Estimates, from a fitted model

For each compound: ML-estimated bulk modulus K [GPa]; ML-estimated coefficient of thermal conductivity [W/(m K)]; ML-estimated formation energy [eV/atom]; ML-estimated volume per atom [Å³ per atom]; ML-estimated temperature of fusion [kelvins]
Zn4Ta2Se9, 29 1.8 -0.8 24.8 1283
PC, 110 100 0.12 11.51 1366
Sb3O4, 27 2.9 -1.5 16.98 944
Ba6Al5N (R-3c), 27 0.9 -0.40 33.4 1051
Cu0.96Au0.04, 140 290 -0.01 11.99 1282
CeHf2O6, 170 4.8 -3.8 12.53 2365
Na0.024Ag0.576CoS2, 100 4.1 -0.42 16.62 1218
CrIS, 19 3.6 -0.75 25.0 1150
VPO3, 90 5.5 -2.4 11.29 1453
monoclinic DyErS3 (P21/m, #11), 80 1.6 -2.3 22.4 1855
Mg3Te2H4O9, 47 2.0 -1.8 11.28 988
CsZnF3, 43 2.0 -2.9 17.15 991
Co8B3Ir2, 270 12 -0.20 10.16 1499
Zr2PtC, 190 17 -1.0 15.90 2360
Hf2SnSi, 130 21 -0.69 19.52 2019
Pd2C, 170 26 0.10 12.29 1423
cubic spinel nickel rhodite, 190 7.9 -1.0 10.83 1736
Ba0.74Se0.26FeO2.833, 90 2.2 -2.2 14.69 1554
Ti2BaS4O, 53 1.1 -2.1 20.5 1401
Al0.52Zr0.48Ru, 210 36 -0.73 15.18 2196
SmNi2B2 (Fddd), 150 21 -0.53 12.55 1687
Pr0.96Ce0.04VO4, 110 5.6 -3.1 14.70 1955
Ca3(TaO4)2, 110 2.5 -3.3 13.11 2111
orthorhombic AgAl2Ge (Pmmn, #59), 80 40 -0.08 17.56 799
CaCeSiO5, 120 4.1 -3.5 13.28 1839
LaAl0.76Ni4.24, 130 25 -0.41 14.89 1530
Gd2Ru14B, 230 15 -0.06 14.99 1995
GaBrO, 29 4.6 -1.7 20.9 998
Fe0.94Cl0.06Si2.33, 160 8 -0.32 12.82 1511
Sr2CaGe2O7, 90 2.0 -2.8 15.15 1772
P2H12Se2S2O7, 16 1.1 -1.0 12.10 450
orthorhombic Zn2GeLi2O5 (Imm2, #44), 90 7.5 -2.1 11.33 1614